A fitted model's guesses.

At the ML-r2SCAN shifted to the HSE06 gap level, O₄RhTa (space group C2/m) shows a long-wavelength birefringence of 0.142.

At the ML-HSE06 + SOC level, Si0.59375Ge0.28125Sn0.125/Si on Si0.25Ge0.75(001) shows a predicted band gap Eg of Si₀.₅₉₃₇₅Ge₀.₂₈₁₂₅Sn₀.₁₂₅ of 0.79 eV.

At the ML-r2SCAN level, AuMn₇Sr₂ (space group P4̄m2) shows a predicted band gap including spin-orbit coupling of 0.00 eV.

According to ML-r2SCAN, Co₅SnSr (space group P4/mmm) has a mean imaginary part of the interband dielectric function from 800 to 2500 nm of 37.1.

At the ML-r2SCAN level, Li₂O₁₂RbU₃ (space group R3m) shows a basal-plane hole effective mass of 4.9 m_e.

At the ML-r2SCAN level, Be₂CdS₃ (space group Cc) (at 300 K) shows a phonon frequency below which 50% of the heat is carried of 43.2 cm^-1.

At the ML-HSE06 level, Al₅As₅Ge₂In₂K₂ (space group P1̄) shows a refractive index n of 3.12.

According to ML-r2SCAN+U, Mn₂O₆SrY (space group Pmc2₁) has a magnetization of 0.779 T.